These calculated values have been blurred a little, so none is exact

approximate HSE06 gives the complex formed by O-site C and Hf-site W in monoclinic HfO₂ [P2₁/c] (remark: some electrons of C_O–W_Hf(-4) may be the host's own; C_O–W_Hf can rearrange into a lower defect) a transition level (3-/4-) above Ev of 5.29 eV.

approximate HSE06 predicts that the complex formed by Hf-site Ti and H in an interstitial position in ZrHfO₄ [Pc] (long-range-ordered alloy) has a double donor level (2+/+) above Ev of 0.79 eV.